These calculated values have been blurred a little, so none is exact

## HfO2 in Pca21, C on O's site next to Si on Hf's site
approximate HSE06 results
binding energy (neutral defects, positive if bound): 2.05 eV

## Si in Fd-3m, cubic, Mg hopping between interstitial positions, diamond-cubic, +2 charge state
approximate r²SCAN results
E_mig for 3D diffusion: 0.87 eV

## α-Al2O3 in R-3c, Cl on O's site next to N on O's site
approximate HSE06 results
binding energy (Fermi energy at mid-gap, positive if bound): 0.76 eV

## baddeleyite (ZrO2), complex formed by substitutional C on the O site and substitutional La on the Zr site
approximate HSE06 results
remark: the host may rearrange around C_O(+4)
binding energy (C_{O}^4+ + La_{Zr}^1- → (C_{O}-La_{Zr})^3+, positive if bound): 1.57 eV

## HfZrO4 in Pc, monoclinic, complex formed by substitutional La on the Hf site and substitutional Y on the Zr site, ordered alloy
approximate HSE06 results
binding energy (La_{Hf}^1- + Y_{Zr}^1- → (La_{Hf}-Y_{Zr})^2-, positive if bound): -0.47 eV

## beta-Ga2O3 in C2/m, C on O's site next to Sn on Ga's site
approximate HSE06 results
ε(1+/1−) − Ev: 3.29 eV

## alpha-GaN, complex formed by substitutional Li on the Ga site and interstitial H
approximate HSE06 results
ε(1+/0) − Ev: 0.02 eV

## 3C-SiC, complex formed by substitutional Al on the Si site and a C-on-Si antisite
approximate HSE06 results
ε(1+/0) − Ev: 0.32 eV

## zincite (ZnO), complex formed by substitutional Al on the Zn site and substitutional Cu on the Zn site
approximate HSE06 results
ε(1+/0) − Ev: 2.38 eV

## wurtzite AlN in P63mc, Sc on Al's site next to a vacancy of N
approximate HSE06 results
binding energy (Sc_{Al}^0 + V_{N}^3+ → (Sc_{Al}-V_{N})^3+, positive if bound): 0.23 eV

## cubic Y2O3 in Ia-3, cubic, complex formed by substitutional Zr on the Y site and an Y vacancy
approximate HSE06 results
remark: the host may rearrange around Zr_Y–v_Y(+1)
binding energy (Zr_{Y}^1+ + V_{Y}^0 → (Zr_{Y}-V_{Y})^1+, positive if bound): 0.22 eV

## zinc blende GaAs, complex formed by substitutional O on the As site and substitutional Sn on the Ga site
approximate HSE06 results
ε(2+/0) − Ev: 0.55 eV

## HfSiO4 in I4_1/amd, tetragonal, complex formed by a Si-on-Hf antisite and interstitial H
approximate HSE06 results
ε(2+/1+) − Ev: -0.02 eV

## bixbyite In2O3 in Ia-3, cubic, complex formed by substitutional Al on the In site and substitutional Mo on the In site
approximate HSE06 results
binding energy (Al_{In}^0 + Mo_{In}^2+ → (Al_{In}-Mo_{In})^2+, positive if bound): -0.06 eV

## low quartz (SiO2), complex formed by substitutional B on the Si site and substitutional N on the O site
approximate HSE06 results
binding energy (B_{Si}^0 + N_{O}^1+ → (B_{Si}-N_{O})^1+, positive if bound): 2.92 eV